# Approximate values from a learned model for possibly hypothetical materials

With ML-r2SCAN, we obtain for the (10-10) surface of Ca2V2O7 (space group P-31m) a surface energy of 0.65 J m-2.
Calculations on the (210) surface of CaPd4Sb2 (space group P4_2/mnm, no. 136) with ML-r2SCAN yield a surface energy of 1.00 J m-2.